Predictions of a model fitted to DFT for possibly hypothetical materials (not calculations):

Within ML-r²SCAN, melt-quenched amorphous In0.52Sn0.26Al0.22O1.63 (remark: a learned potential made the glass) is found to have a static dielectric constant ε0 of 14.3.
Within ML-r2SCAN with HSE06's shift, amorphous Nb82Pb18 oxide (remark: a learned potential made the glass; this method failed a lab check) is found to have an estimated Tauc gap of 4.00 eV.
Ni3VSe4 in P-43m was studied in ML-GGA-PBEsol, where its incompressibility equals 48.9 GPa.
BL BiAsO4 was studied in ML-r2SCAN+rVV10 (remark: this method failed a lab check), where its separation work equals 0.437 J m-2.
A dilute solid solution of hafnium in Sb in R-3m, No. 166 was studied in ML-r2SCAN+rVV10, where its heat of solution ΔH_sol from the pure element equals 0.71 eV.
Within ML-r2SCAN+rVV10, TiSe2/ML antimonene is found to have a Wad (unrelaxed) of 0.26 J m-2.
Within ML-r2SCAN with HSE06 band edges, Mo3Os in contact with Cd2SeTe (110) (remark: this method failed a lab check) is found to have a Schottky barrier to the conduction band of -0.32 eV.
Within ML-r²SCAN, Rb4YLa3S8 in R-3m, No. 166 is found to have a hole effective mass of 1.42 mₑ.
Within ML-r2SCAN+rVV10, a dilute solid solution of copper in As in R-3m, No. 166 is found to have a heat of solution ΔH_sol from the pure element of 0.91 eV.
Within ML-r2SCAN+rVV10, SnGe4Te5 in R3m, No. 160 (temperature: 300) is found to have a κL (avg., isotopically pure, 300 K, r2SCAN-BTE) of 2.20 W/mK.
Li3B2C6 in Fmm2, No. 42 was studied in ML-r²SCAN, where its intrinsic resistivity at 300 K equals 7.5 μΩ cm.
Within ML-r²SCAN, VIrSi in P-6m2, No. 187 is found to have an unscreened plasma frequency of 3.45 eV.